1. a-Al₀.₆₆Ba₀.₃₄O₁.₃₃: ML-r²SCAN+rVV10 (remark: a learned potential made the glass) formation energy -3.24 eV/atom
2. amorphous silicon lutetium calcium oxynitride (Lu/(Si+Lu+Ca) = 0.21, Ca/(Si+Lu+Ca) = 0.15, N/(N+O) = 0.32): ML-r²SCAN+rVV10 (remark: a learned potential made the glass) formation energy -2.56 eV/atom
3. amorphous boron oxynitride (N/(N+O) = 0.5): ML-r²SCAN+rVV10 (remark: a learned potential made the glass) formation energy -1.66 eV/atom
4. amorphous boron zirconium oxynitride (Zr/(B+Zr) = 0.03, N/(N+O) = 0.2): ML-r²SCAN+rVV10 (remark: a learned potential made the glass) formation energy -2.21 eV/atom